Learned estimates of DFT results for possibly hypothetical materials (not simulated directly)

ML-r2SCAN with HSE06 band edges run on V₅Si₃/AlGaN₂(000-1) interface (remark: this method failed a lab check) finished: p-type Schottky barrier height = 2.54 eV
ML-r2SCAN with HSE06 band edges run on TiNi3 on InGaP2(001) (remark: this method failed a lab check) finished: p-type Schottky barrier height = 0.95 eV